Surrogate-model predictions

monoclinic HfO2 (space group P21/c), Se on O's site next to interstitial N by ML-predicted DFT-HSE06 (remark: shallow levels aren't counted) => (+3/+2) thermodynamic transition level above the valence band edge 1.73 eV